LuNaP₂S₆ (P1̄), Lu–S exchange defect, charge: 0 by ML-r2SCAN+rVV10 -> close anti-site pair energy 5.37 eV
BiPd₂Lu₅ (I4/mcm), Pd–Lu exchange defect, charge: 0 by ML-r²SCAN -> close anti-site pair energy 2.06 eV
Zn₂LiRbO₃ (P4₂/mnm), Zn–Li exchange defect, charge: 0 by ML-r²SCAN -> close anti-site pair energy 0.79 eV
Mg₃CaBa₂Si₃ (I4̄2m), Mg–Ba exchange defect, charge: 0 by ML-r²SCAN -> close anti-site pair energy 1.86 eV